Properties predicted by machine learning for possibly hypothetical materials (not simulated directly).

β-AlₓLu₁₋ₓBiO₃ (x = 0.75)–β-AlGaO₃ heterointerface (substrate: β-Ga₂O₃(001)) by an ML model of a dielectric-dependent hybrid + spin-orbit coupling (remark: this method failed a lab check) -> E_c(second layer) - E_c(first layer) 1.6 eV
β-(AlₓGa₁₋ₓ)₂O₃ (x = 0.75)–β-Al₁.₂₅In₀.₂₅Ga₀.₅O₃ heterointerface (substrate: β-Ga₂O₃(010)) by an ML model of a dielectric-dependent hybrid + spin-orbit coupling (remark: this method failed a lab check) -> E_c(second layer) - E_c(first layer) -0.7 eV
KNbO3/PbHfO3 on LaInO3(001) by an ML model of a dielectric-dependent hybrid + spin-orbit coupling (remark: this method failed a lab check) -> E_c(second layer) - E_c(first layer) 1.2 eV
LaAlₓIn₁₋ₓO₃ (x = 0.5)–KTaₓNb₁₋ₓO₃ (x = 0.5) heterointerface (substrate: K₀.₅Ag₀.₅NbO₃(001)) by an ML model of a dielectric-dependent hybrid + spin-orbit coupling (remark: this method failed a lab check) -> E_c(second layer) - E_c(first layer) -3.0 eV
β-Al₁.₂₅In₀.₅Ga₀.₂₅O₃–β-(AlₓGa₁₋ₓ)₂O₃ (x = 0.625) heterointerface (substrate: β-Ga₂O₃(010)) by an ML model of a dielectric-dependent hybrid + spin-orbit coupling (remark: this method failed a lab check) -> E_c(second layer) - E_c(first layer) 0.9 eV
SrₓPb₁₋ₓHfO₃ (x = 0.5)–PbZrO₃ heterointerface (substrate: Ba₀.₅Pb₀.₅HfO₃(001)) by an ML model of a dielectric-dependent hybrid + spin-orbit coupling (remark: this method failed a lab check) -> E_c(second layer) - E_c(first layer) -0.8 eV
PbTiO₃–LaₓY₁₋ₓScO₃ (x = 0.5) heterointerface (substrate: NaSbO₃(001)) by an ML model of a dielectric-dependent hybrid + spin-orbit coupling (remark: this method failed a lab check) -> E_c(second layer) - E_c(first layer) 2.8 eV
Sr₀.₅Pb₀.₅Sn₀.₇₅Ti₀.₂₅O₃–SrSnO₃ heterointerface (substrate: K₀.₅Na₀.₅TaO₃(001)) by an ML model of a dielectric-dependent hybrid + spin-orbit coupling (remark: this method failed a lab check) -> E_c(second layer) - E_c(first layer) -0.8 eV
Y₀.₅Bi₀.₅Sc₀.₅In₀.₅O₃–LaScₓY₁₋ₓO₃ (x = 0.5) heterointerface (substrate: LaScO₃(001)) by an ML model of a dielectric-dependent hybrid + spin-orbit coupling (remark: this method failed a lab check) -> E_c(second layer) - E_c(first layer) 1.6 eV
AgNbO₃–CaZrO₃ heterointerface (substrate: Ba₀.₅Pb₀.₅TiO₃(001)) by an ML model of a dielectric-dependent hybrid + spin-orbit coupling (remark: this method failed a lab check) -> E_c(second layer) - E_c(first layer) 2.7 eV
La0.5Bi0.5ScO3/CaSnO3 on KSbO3(001) by an ML model of a dielectric-dependent hybrid + spin-orbit coupling (remark: this method failed a lab check) -> E_c(second layer) - E_c(first layer) -0.5 eV
KTa0.25Nb0.75O3/Ba0.5Ca0.5Sn0.25Ge0.75O3 on SrTiO3(001) by an ML model of a dielectric-dependent hybrid + spin-orbit coupling (remark: this method failed a lab check) -> E_c(second layer) - E_c(first layer) -0.3 eV
β-(AlₓIn₁₋ₓ)₂O₃ (x = 0.75)–β-(AlₓGa₁₋ₓ)₂O₃ (x = 0.625) heterointerface (substrate: β-Al₀.₂₅In₀.₂₅Ga₁.₅O₃(010)) by an ML model of a dielectric-dependent hybrid + spin-orbit coupling (remark: this method failed a lab check) -> E_c(second layer) - E_c(first layer) 0.4 eV
β-Al0.75In0.5Ga0.75O3/β-Ga2O3 on β-Al1.5Ga0.5O3(−201) by an ML model of a dielectric-dependent hybrid + spin-orbit coupling (remark: this method failed a lab check) -> E_c(second layer) - E_c(first layer) -0.1 eV
β-AlGaO3/β-Al1.5In0.25Ga0.25O3 on β-Al0.25Ga1.75O3(010) by an ML model of a dielectric-dependent hybrid + spin-orbit coupling (remark: this method failed a lab check) -> E_c(second layer) - E_c(first layer) -0.1 eV
La₀.₅Bi₀.₅Ga₀.₂₅Sc₀.₇₅O₃–SrₓPb₁₋ₓHfO₃ (x = 0.5) heterointerface (substrate: AgTaO₃(001)) by an ML model of a dielectric-dependent hybrid + spin-orbit coupling (remark: this method failed a lab check) -> E_c(second layer) - E_c(first layer) 0.2 eV
β-Al₁.₂₅In₀.₅Ga₀.₂₅O₃–β-(AlₓGa₁₋ₓ)₂O₃ (x = 0.75) heterointerface (substrate: β-Al₀.₇₅In₀.₅Ga₀.₇₅O₃(010)) by an ML model of a dielectric-dependent hybrid + spin-orbit coupling (remark: this method failed a lab check) -> E_c(second layer) - E_c(first layer) 0.9 eV
PbZrₓTi₁₋ₓO₃ (x = 0.75)–PbHfₓSn₁₋ₓO₃ (x = 0.5) heterointerface (substrate: SrHf₀.₇₅Ti₀.₂₅O₃(001)) by an ML model of a dielectric-dependent hybrid + spin-orbit coupling (remark: this method failed a lab check) -> E_c(second layer) - E_c(first layer) 0.0 eV
β-(LuₓGa₁₋ₓ)₂O₃ (x = 0.125)–β-Al₁.₂₅In₀.₂₅Ga₀.₅O₃ heterointerface (substrate: β-Ga₂O₃(010)) by an ML model of a dielectric-dependent hybrid + spin-orbit coupling (remark: this method failed a lab check) -> E_c(second layer) - E_c(first layer) 0.6 eV
PbZrₓSn₁₋ₓO₃ (x = 0.25)–SrHfO₃ heterointerface (substrate: SrHf₀.₂₅Ti₀.₇₅O₃(001)) by an ML model of a dielectric-dependent hybrid + spin-orbit coupling (remark: this method failed a lab check) -> E_c(second layer) - E_c(first layer) 2.1 eV
SrZrₓHf₁₋ₓO₃ (x = 0.5)–CaSnO₃ heterointerface (substrate: PbTiO₃(001)) by an ML model of a dielectric-dependent hybrid + spin-orbit coupling (remark: this method failed a lab check) -> E_c(second layer) - E_c(first layer) -1.5 eV
SrₓPb₁₋ₓZrO₃ (x = 0.5)–BaₓSr₁₋ₓTiO₃ (x = 0.5) heterointerface (substrate: YScO₃(001)) by an ML model of a dielectric-dependent hybrid + spin-orbit coupling (remark: this method failed a lab check) -> E_c(second layer) - E_c(first layer) -1.4 eV
PbHfₓSn₁₋ₓO₃ (x = 0.75)–KₓAg₁₋ₓNbO₃ (x = 0.5) heterointerface (substrate: SrTiO₃(001)) by an ML model of a dielectric-dependent hybrid + spin-orbit coupling (remark: this method failed a lab check) -> E_c(second layer) - E_c(first layer) -0.9 eV
La₀.₅Y₀.₅Sc₀.₂₅In₀.₇₅O₃–BaₓSr₁₋ₓTiO₃ (x = 0.5) heterointerface (substrate: Ba₀.₅Ca₀.₅ZrO₃(001)) by an ML model of a dielectric-dependent hybrid + spin-orbit coupling (remark: this method failed a lab check) -> E_c(second layer) - E_c(first layer) -1.8 eV